Estimates, from a fitted model

compound | ML-estimated zero-frequency dielectric constant
Ba2NiGe2O7, 9.0
La2Ti3Zn3F24, 8.6
Ba5Sb2Ta2O15, 21.1
NaHo(WO4)2, 12.4
Tl4Co7P6O24, 8.9
Ti6SbN9, 81
Rb2HClO, 6.3
Rb6W11O36, 33.8
GeS0.6Se0.4 (space group R3m, #160), 20.6
Ba3CeSn2O9, 22.2
Ti4CdCu3S12, 32.6
Ca5Nb2Sb2O15 (space group P-3m1, #164), 25.5
EuSi2H2O6, 6.8
Bi3Cu3NdO14Sr5, 23.5
ZnAl0.96Ga1.04O4, 9.5
Sr4PdO6, 13.0
Na1.13Rb0.01Mg1.83Al4.74Si1.23O12, 7.3
Ca2ZnWO6, 22.8
Sr5Eu2Nb2SeO15, 25.1
BaO7Sr2Ti2, 104
ZnH6C2Se2O6, 5.6
SiI4O12 (space group P4/n, #85), 10.4
Gd2MgMnO6, 19.2
Hf3PtO8, 17.7
CoH4Cl2O8 (space group Pbca, #61), 4.90
DyTiTaS6, 43.8
CoMoO6Os, 16.1
SrCaB5H2Se10Cl (space group P1, #1), 9.1
KCaFeO3, 12.7
Pb0.9Mg0.1TiO3 (space group P4mm, #99), 111
Ca4Fe3LaO10, 21.2
LaTaSnO6, 24.8